formula, functional, result
amorphous La53Y33Ta14 oxide, an ML model of a learned potential, density 5.93 g/cm^3
CoAl(110) coating on Sr-terminated SrHfO3(010), ML-r2SCAN+rVV10 with HSE06 band edges, n-type barrier height 2.54 eV